Machine-learning estimates, not calculations

NdPt2(110) (Fd-3m) deposited on NbN(100) (Fm-3m) was studied in surrogate r2SCAN+rVV10, where its interfacial work of separation equals 2.17 J/m².

Ba3W2O9(01-12) (R-3c) deposited on ZnTe(110) (F-43m) was studied in surrogate r2SCAN+rVV10, where its interfacial work of separation equals 0.49 J/m².

RuSe2(100) (Pa-3) deposited on BaZrN2(001) (P4/nmm) was studied in surrogate r2SCAN+rVV10, where its interfacial work of separation equals 0.77 J/m².

Within surrogate r2SCAN+rVV10, Ti6O(0001) (P-31c) deposited on NbSe2(0001) (P63/mmc) is found to have an interfacial work of separation of 3.04 J/m².

Within surrogate r2SCAN+rVV10, R-3m RbTbSe2(10-11) on P-3m1 MgBr2(0001) is found to have an interfacial work of separation of 0.17 J/m².

Within surrogate r2SCAN+rVV10, PtSn2(111) (Fm-3m) deposited on TiB(101) (Pnma) is found to have an interfacial work of separation of 2.91 J/m².

Within surrogate r2SCAN+rVV10, a Tl(0001) coating on rutile-structured ZnF2(100) (remark: this method has passed no lab check, and failed one on pairs that react) is found to have an interfacial work of separation of 0.42 J/m².

PbS(100) (Fm-3m) deposited on Sr3Sn2O7(100) (Cmcm) was studied in surrogate r2SCAN+rVV10, where its interfacial work of separation equals 1.15 J/m².